Calculated results with some random noise added

cubic Y2O3 in Ia-3, nearest-neighbour pair of substitutional Zr on the Y site and Ge substituting for Y by approximate HSE06 => fixed-charge binding energy for Ge_Y(-1) + Zr_Y(0) → Ge_Y–Zr_Y(-1) 0.52 eV
3C-SiC in F-43m, O atom occupying a C site next to P replacing a Si atom by approximate HSE06 => binding energy of the complex formed via O_C(0) + P_Si(+1) → O_C–P_Si(+1) 1.06 eV
diamond cubic Si in Fd-3m, complex of substitutional Sb on the Si sublattice and interstitial C by approximate HSE06 => complex binding energy, Sb_Si(+1) + C_i(-1) + e⁻ → Sb_Si–C_i(-1) 0.87 eV
rock-salt MgO, Mg vacancy beside a Na atom occupying a Mg site by approximate HSE06 => E_B (neutral) 0.7 eV
bulk hexagonal BN, Be_B substitutional defect paired with an interstitial H atom at nearest-neighbour distance by approximate HSE06 => binding energy (positive if they attract) (Fermi level at the valence band's top) 0.96 eV
ZB InP, Zn_In-Zn_In complex by approximate HSE06 (remark: the host may rearrange around Zn_In–Zn_In(0)) => complex binding energy with E_F at the valence band's top 0.24 eV
zinc-blende SiGe, nearest-neighbor pair of a missing Ge atom and P at a Ge site, an ordered alloy by approximate HSE06 (remark: P_Ge–v_Ge(0) can rearrange into a lower defect; P_Ge–v_Ge can rearrange into a lower defect; v_Ge(0) can rearrange into a lower defect) => binding energy in the neutral charge state 0.96 eV
crystalline InGaZnO4, with Ga and Zn ordered in rows, Li at a Zn site next to a F_i interstitial by approximate HSE06 (remark: Li_Zn–F_i(0) can rearrange into a lower defect; Li_Zn–F_i can rearrange into a lower defect; F_i can rearrange into a lower defect) => defect-pair binding energy for Li_Zn(0) + F_i(0) → Li_Zn–F_i(0) 0.91 eV
α-quartz SiO2, complex of a vacancy left by a missing O atom and Mg substituting for Si at nearest-neighbour separation by approximate HSE06 (remark: the host may rearrange around Mg_Si(0)) => pair binding energy (Mg_Si(0) + v_O(0) → Mg_Si–v_O(0)) 5.5 eV
wurtzite ZnO, nearest-neighbor pair of substitutional N on the O sublattice and a N_O substitution by approximate HSE06 => stabilization energy of the pair in N_O(-1) + N_O(0) → N_O–N_O(-1) 0.42 eV
Hf0.5Zr0.5O2 in hafnia's polar orthorhombic form, with Hf and Zr in alternate (001) planes, vacant Zr site with W occupying one Hf site as its nearest neighbour by approximate HSE06 (remark: some electrons of W_Hf–v_Zr(-8) may be the host's own; W_Hf–v_Zr(-8) may not be converged; the host may rearrange around W_Hf–v_Zr(-8); some electrons of W_Hf(-4) may be the host's own; v_Zr can rearrange into a lower defect; a level of W_Hf–v_Zr may be missing) => binding energy (positive if they attract) (W_Hf(-4) + v_Zr(-4) → W_Hf–v_Zr(-8)) -1.34 eV
HfSiO4 in I41/amd, P on Si's site next to a vacancy of Hf by approximate HSE06 (remark: P_Si–v_Hf can rearrange into a lower defect) => neutral-state association energy 5.31 eV